Surrogate-model predictions

Compound, Method, Remark, Result
Im-3m W(100) on P4/nmm ZrS(001), surrogate r2SCAN+rVV10, -, work per unit area to separate the interface into two free surfaces 2.66 J m⁻²
Pbam Ru5Si3(010) on R3m Sb2TeSe2(0001), surrogate r2SCAN+rVV10, this method failed a lab check: work of separation, work per unit area to separate the interface into two free surfaces 1.28 J m⁻²
MnS (100) with an InSe (0001) (P-6m2) overlayer, surrogate r2SCAN+rVV10, -, work per unit area to separate the interface into two free surfaces 0.33 J m⁻²
InSb (100) with a MgAu (100) overlayer, surrogate r2SCAN+rVV10, this method failed a lab check: work of separation, work per unit area to separate the interface into two free surfaces 1.5 J m⁻²
P2/c MgWO4(010) on Pnma Sr3GeO(100), surrogate r2SCAN+rVV10, -, work per unit area to separate the interface into two free surfaces 0.87 J m⁻²
Co (0001) deposited on NbN (001), surrogate r2SCAN+rVV10, "this method has passed no lab check, and failed one on pairs that react", reversible work per unit area to separate the interface into two free surfaces 3.07 J m⁻²
Pnnm Pd2B(101) on Fm-3m Ir(110), surrogate r2SCAN+rVV10, -, work per unit area to separate the interface into two free surfaces 4.6 J m⁻²
P63/mmc PtSb(10-10) on C2/m Nb2Se(100), surrogate r2SCAN+rVV10, -, work per unit area to separate the interface into two free surfaces 1.35 J m⁻²
NbFeSb (110) with a TaN (11-20) (P-62m) overlayer, surrogate r2SCAN+rVV10, this method failed a lab check: work of separation, work per unit area to separate the interface into two free surfaces 2.28 J m⁻²
I4/mmm MoSi2(101) on P63/mmc PtSn(10-10), surrogate r2SCAN+rVV10, -, work per unit area to separate the interface into two free surfaces 2.32 J m⁻²
Al (111) with a hexagonal NbN (10-12) overlayer, surrogate r2SCAN+rVV10, -, work per unit area to separate the interface into two free surfaces 3.38 J m⁻²
SrAs (10-10) with a TaRu (101) overlayer, surrogate r2SCAN+rVV10, this method failed a lab check: work of separation, work per unit area to separate the interface into two free surfaces 2.13 J m⁻²
YP (100) with a ZrPtGe (100) overlayer, surrogate r2SCAN+rVV10, -, work per unit area to separate the interface into two free surfaces 2.29 J m⁻²
SmRh (110) with an YSb (100) overlayer, surrogate r2SCAN+rVV10, -, work per unit area to separate the interface into two free surfaces 1.54 J m⁻²
UO2F2 (0001) with a BaTiF6 (11-20) overlayer, surrogate r2SCAN+rVV10, -, work per unit area to separate the interface into two free surfaces 0.21 J m⁻²
Ba2BiSbO6 (10-14) with a BaO (100) overlayer, surrogate r2SCAN+rVV10, -, work per unit area to separate the interface into two free surfaces 0.58 J m⁻²
Pd4S (001) with a Hf3Te2 (001) overlayer, surrogate r2SCAN+rVV10, -, work per unit area to separate the interface into two free surfaces 1.66 J m⁻²
YMg (110) with a Nb3Au (100) overlayer, surrogate r2SCAN+rVV10, -, work per unit area to separate the interface into two free surfaces 2.87 J m⁻²
Ni (001) deposited on Na2O (110), surrogate r2SCAN+rVV10, this method failed a lab check: a work of adhesion's change between two substrates, reversible work per unit area to separate the interface into two free surfaces 1.41 J m⁻²
NiSi2 (111) with a LaSn3 (111) overlayer, surrogate r2SCAN+rVV10, -, work per unit area to separate the interface into two free surfaces 1.73 J m⁻²
TaO2 (110) with a ZrGe2 (010) overlayer, surrogate r2SCAN+rVV10, -, work per unit area to separate the interface into two free surfaces 1.91 J m⁻²
I4/mcm Fe2B(211) on P4/mmm MnPd(001), surrogate r2SCAN+rVV10, -, work per unit area to separate the interface into two free surfaces 4.15 J m⁻²
Ta2Si (101) with a Sr (10-11) overlayer, surrogate r2SCAN+rVV10, -, work per unit area to separate the interface into two free surfaces 1.85 J m⁻²
monoclinic BiVO4 (110) with a NbB (010) overlayer, surrogate r2SCAN+rVV10, this method failed a lab check: work of separation, work per unit area to separate the interface into two free surfaces 2.44 J m⁻²
Cu3NbS4 (110) with a ThCl4 (100) overlayer, surrogate r2SCAN+rVV10, -, work per unit area to separate the interface into two free surfaces 0.46 J m⁻²
C2/m Ga2O3(100) on Fdd2 Ba3P4(110), surrogate r2SCAN+rVV10, -, work per unit area to separate the interface into two free surfaces 0.82 J m⁻²
Pd2B (101) with a BaMoO3 (110) overlayer, surrogate r2SCAN+rVV10, -, work per unit area to separate the interface into two free surfaces 1.11 J m⁻²
ZnGa2Te4 (100) with an AlInAs2 (100) [zincblende (110)] overlayer, surrogate r2SCAN+rVV10, -, work per unit area to separate the interface into two free surfaces 0.5 J m⁻²
In6S7 (001) with a MoSi2 (110) overlayer, surrogate r2SCAN+rVV10, this method failed a lab check: work of separation, work per unit area to separate the interface into two free surfaces 1.13 J m⁻²
TiO2 (110) (P42/mnm) with a VP (10-10) overlayer, surrogate r2SCAN+rVV10, this method failed a lab check: work of separation, work per unit area to separate the interface into two free surfaces 0.68 J m⁻²
K3P (10-10) with a Ti3Al (0001) overlayer, surrogate r2SCAN+rVV10, this method failed a lab check: work of separation, work per unit area to separate the interface into two free surfaces 0.79 J m⁻²
Pd4Se (100) with a Nb2C (011) overlayer, surrogate r2SCAN+rVV10, -, work per unit area to separate the interface into two free surfaces 4.16 J m⁻²